formula & symmetry & system & method & remark & result \\
\hline
orthorhombic ordered Sc$_{0.5}$Al$_{0.5}$N & Pmc2$_1$ & vanadium-for-Sc substitution & ML-r2SCAN with HSE06 band edges & further charges may be stable & (0/+1) thermodynamic transition level above the valence band edge 2.35 eV \\
tetragonal Nb$_5$Si$_3$(110)/cubic Li$_3$Sb(111) interface & - & - & ML-r2SCAN+rVV10 with HSE06 band edges & this method failed a lab check & Φ$_{Bn}$ 0.35 eV \\
tetragonal Zr$_2$WNiIr$_2$Al$_2$ & P$\bar{4}$m2 & - & ML-r2SCAN meta-GGA & - & ω$_p$ 2.62 eV \\
orthorhombic Cu$_2$In$_3$La & Fmm2 & (1 1 0) facet & ML-DFT (PBEsol) & - & surface energy per unit area 0.97 J/m2 \\
orthorhombic Al$_2$Cu$_7$Ag$_3$Ge$_2$ & Pmm2 & - & ML-r2SCAN meta-GGA & - & ω$_p$ 5.99 eV \\
GaAs/In$_{0.125}$Al$_{0.75}$Ga$_{0.125}$P heterojunction on a (001) GaAs$_{0.375}$P$_{0.625}$ substrate & - & - & ML-HSE06 + spin-orbit coupling & this method failed a lab check & ΔE$_v$ (first layer relative to the second layer) 1.07 eV \\
CaMoO$_4$(112)–CuZn(110) interface & - & - & ML-r2SCAN+rVV10 with HSE06 band edges & - & Φ$_{Bn}$ 0.71 eV \\
monoclinic Y$_4$RhTe$_2$Se & P2/m & - & ML-r2SCAN+rVV10 & - & formation energy from the elements -1.52 eV/atom \\
melt-quenched amorphous S-Se-Ta (29 at.% Se and 28 at.% Ta, balance S) & - & - & ML-r2SCAN+rVV10 & a learned potential made the glass & mass density ρ$_m$ 6.21 g/cc \\
Rb6In2Ga5Ag3As10 & P63/mmc & - & ML-r2SCAN meta-GGA & - & static k value 15.2 \\
cubic Cs$_2$PtH$_6$ & Fm$\bar{3}$m & evaluated at temperature T = 300 K & ML-r2SCAN meta-GGA & - & isotopically pure κ$_{ph}$ 2.21 W m⁻¹ K⁻¹ \\
W2CuP3 & C2/m & W and Cu on each other's sites, charge: 0 & ML-r2SCAN meta-GGA & - & close anti-site pair energy 2.96 eV \\
a-Fe-B-P (17 at.% B and 7 at.% P, balance Fe) & - & - & ML-r2SCAN meta-GGA & a learned potential made the glass; the modulus is about 15% above a fully relaxed glass's & Young modulus 168 GPa \\
orthorhombic AgCoBr$_3$·2H$_2$O & Pcca & - & ML-r2SCAN+U & without LO-TO splitting & ω$_{max}$(Γ) 3542 cm^-1 \\
monoclinic Na$_3$Mg$_2$NpS$_6$ & C2/m & - & ML-r2SCAN meta-GGA & - & effective hole mass 8.0 m₀ \\
amorphous As35Si16Te29S20 & - & - & ML-r2SCAN+D3 & a learned potential made the glass & predicted bandgap without tail states 1.46 eV \\
orthorhombic HfAgIn$_4$ & Cmcm & - & ML-r2SCAN meta-GGA & - & electron-phonon resistivity at 300 K 30.7 micro-ohm cm \\
tetragonal Y$_3$ZrSc$_3$Cu$_3$Pt$_{14}$ & P4/mmm & - & ML-r2SCAN meta-GGA & - & electron-phonon resistivity at 300 K 10.4 micro-ohm cm \\
orthorhombic gallium tantalate & I222 & - & ML-r2SCAN, quasi-harmonic to first order & - & average linear CTE at 300 K (r2SCAN) 2.7 ×10⁻⁶ K⁻¹ \\
monoclinic Fe$_5$Cd & C2/m & - & ML-r2SCAN meta-GGA & - & predicted energy band gap 0.00 eV \\
melt-quenched amorphous As-Se-Ge (32 at.% Se and 19 at.% Ge, balance As) & - & - & ML-r2SCAN+rVV10 & a learned potential made the glass & mass density ρ$_m$ 4.60 g/cc \\
a-Mo-Ti-Zr (33 at.% Ti and 4 at.% Zr, balance Mo) & - & - & ML-r2SCAN meta-GGA & a learned potential made the glass & energy of formation 0.17 eV/atom \\
melt-quenched amorphous AlGeON (34.2 at.% Al, 5.6 at.% Ge, 56 at.% O and 4.2 at.% N) & - & - & ML-r2SCAN with HSE06's shift & a learned potential made the glass; this method failed a lab check & predicted Tauc-plot optical bandgap 4.72 eV \\
NaBaAsTe3 & P-3 & Ba vacancy & ML-r2SCAN with HSE06 band edges & further charges may be stable & (0/+1) thermodynamic transition level above the valence band edge 0.33 eV \\